Surrogate-model predictions

crystal  system  functional  binding energy (positive if they attract) (Fermi level at mid-gap) [eV]
monoclinic HfO2  nearest-neighbor pair of Nb at a Hf site and As replacing an O atom  surrogate HSE06  0.94